A fitted model's guesses for real and hypothetical materials (not simulated directly):

When LaMg3Sc2 (P4/mmm, #123) is calculated with ML-r²SCAN, the Drude plasma frequency is 3.00 eV.